ML estimates for real and hypothetical materials (not first-principles results):

## amorphous Al52Hf19Fe16Mg13 oxide
ML-r2SCAN with HSE06's shift results
remark: a learned potential made the glass; this method failed a lab check
predicted Tauc bandgap E_g: 4.5 eV

## ScCoRh2Ga4 (P-3m1)
ML-r²SCAN results
bulk modulus: 138 GPa